Surrogate-model predictions for possibly hypothetical materials (not calculations):

We ran ML-r²SCAN+rVV10 on Cu2ThI6 [C2/m] and found that its E_form is -0.8 eV per atom.

When Rb4SbP2 [P63/m] is calculated with ML-vdW-DF3-opt2, the E_form is -0.4 eV per atom.

When K2CrCu2O7 [P-421m] is calculated with ML-r²SCAN+U, the E_form is -1.4 eV per atom.

When Ba12HfO8(O2)6 [I4/mmm] is calculated with ML-DFT-r2SCAN, the E_form is -2.5 eV per atom.